Neural-network predictions

## amorphous Ga46Nb42Ti12 oxide
ML-DFT (r2SCAN) results
remark: a learned potential made the glass
static dielectric constant: 16.4

## amorphous Si$_{0.8}$P$_{0.12}$Hf$_{0.08}$O$_{2.06}$
ML-DFT (r2SCAN) results
remark: a learned potential made the glass
static dielectric constant: 4.40

## amorphous Zn$_{0.47}$In$_{0.39}$Hf$_{0.14}$O$_{1.33}$
ML-DFT (r2SCAN) results
remark: a learned potential made the glass
static dielectric constant: 15.9

## amorphous Te$_{0.57}$Tm$_{0.25}$Se$_{0.12}$Ge$_{0.06}$
ML-DFT (r2SCAN) results
remark: a learned potential made the glass
static dielectric constant: 22.1

## amorphous Al56B36Ni8 oxide
ML-DFT (r2SCAN) results
remark: a learned potential made the glass
static dielectric constant: 6.76

## amorphous B$_{0.95}$La$_{0.05}$O$_x$
ML-DFT (r2SCAN) results
remark: a learned potential made the glass
static dielectric constant: 4.45

## amorphous aluminum silicon oxynitride (Al$_{0.97}$Si$_{0.03}$O$_{1.046}$N$_{0.313}$)
ML-DFT (r2SCAN) results
remark: a learned potential made the glass
static dielectric constant: 8.9

## amorphous Zr$_{0.78}$Al$_{0.22}$O$_{1.89}$
ML-DFT (r2SCAN) results
remark: a learned potential made the glass
static dielectric constant: 20.8

## amorphous Al47Nb28Ta25 oxide
ML-DFT (r2SCAN) results
remark: a learned potential made the glass
static dielectric constant: 13.8

## amorphous Zn$_{0.67}$W$_{0.18}$Ge$_{0.15}$O$_{1.51}$
ML-DFT (r2SCAN) results
remark: a learned potential made the glass
static dielectric constant: 12.3

## amorphous La91Al9 oxide
ML-DFT (r2SCAN) results
remark: a learned potential made the glass
static dielectric constant: 25.6

## 80.4SiO₂·13.8ZrO₂·5.8Y₂O₃ glass
ML-DFT (r2SCAN) results
remark: a learned potential made the glass
static dielectric constant: 6.24

## amorphous Nb$_{0.9}$Sn$_{0.1}$O$_{2.45}$
ML-DFT (r2SCAN) results
remark: a learned potential made the glass
static dielectric constant: 22.6

## amorphous tungsten silicon oxynitride (W$_{0.61}$Si$_{0.39}$O$_{1.834}$N$_{0.517}$)
ML-DFT (r2SCAN) results
remark: a learned potential made the glass
static dielectric constant: 9.6

## amorphous In55Zr27Hf18 oxide
ML-DFT (r2SCAN) results
remark: a learned potential made the glass
static dielectric constant: 18.9

## amorphous Si$_{0.42}$B$_{0.22}$P$_{0.22}$La$_{0.14}$O$_{1.93}$
ML-DFT (r2SCAN) results
remark: a learned potential made the glass
static dielectric constant: 5.98

## amorphous B50Co26Si16Al8 oxide
ML-DFT (r2SCAN) results
remark: a learned potential made the glass
static dielectric constant: 5.37

## a-Ga0.69Zn0.28Zr0.03O1.375
ML-DFT (r2SCAN) results
remark: a learned potential made the glass
static dielectric constant: 12.0

## a-SiTiOxNy (Si:Ti = 74:26, O:N = 63:37)
ML-DFT (r2SCAN) results
remark: a learned potential made the glass
static dielectric constant: 8.9

## amorphous Te$_{0.42}$Se$_{0.27}$Ge$_{0.22}$S$_{0.09}$
ML-DFT (r2SCAN) results
remark: a learned potential made the glass
static dielectric constant: 15.0

## amorphous C$_{0.34}$B$_{0.32}$N$_{0.18}$Ni$_{0.16}$ (density 1.851 g/cm³)
ML-DFT (r2SCAN) results
remark: a learned potential made the glass
static dielectric constant: 10.3

## amorphous Zn$_{0.39}$Si$_{0.33}$Ga$_{0.28}$O$_{1.47}$
ML-DFT (r2SCAN) results
remark: a learned potential made the glass
static dielectric constant: 8.7

## amorphous Bi40Si36Ba24 oxynitride with 37% N
ML-DFT (r2SCAN) results
remark: a learned potential made the glass
static dielectric constant: 16.1

## a-Bi0.55Mg0.32Ge0.13O1.405
ML-DFT (r2SCAN) results
remark: a learned potential made the glass
static dielectric constant: 18.9

## amorphous Te$_{0.62}$W$_{0.38}$O$_{2.38}$
ML-DFT (r2SCAN) results
remark: a learned potential made the glass
static dielectric constant: 22.8

## amorphous Hf$_{0.57}$B$_{0.43}$O$_{1.78}$
ML-DFT (r2SCAN) results
remark: a learned potential made the glass
static dielectric constant: 12.2

## amorphous B$_{0.5}$Na$_{0.34}$Lu$_{0.16}$O$_{1.16}$
ML-DFT (r2SCAN) results
remark: a learned potential made the glass
static dielectric constant: 7.00

## amorphous Sn$_{0.44}$Ga$_{0.34}$Sc$_{0.22}$O$_{1.72}$
ML-DFT (r2SCAN) results
remark: a learned potential made the glass
static dielectric constant: 14.5

## amorphous Si$_{0.48}$Y$_{0.35}$B$_{0.17}$O$_{1.74}$
ML-DFT (r2SCAN) results
remark: a learned potential made the glass
static dielectric constant: 8.5

## amorphous Ta52Pb31Si17 oxide
ML-DFT (r2SCAN) results
remark: a learned potential made the glass
static dielectric constant: 16.7

## amorphous Te$_{0.44}$La$_{0.44}$Ti$_{0.12}$O$_{1.78}$
ML-DFT (r2SCAN) results
remark: a learned potential made the glass
static dielectric constant: 19.0

## amorphous Ta60Ge31Hf9 oxide
ML-DFT (r2SCAN) results
remark: a learned potential made the glass
static dielectric constant: 13.6